ML-r2SCAN with HSE06 band edges predicts that a zinc atom occupying a lanthanum lattice site (Zn<sub>La</sub>) in FLaO (R-3m) (remark: further charges may be stable) has a (0/1-) CTL above the VBM of 1.5 eV.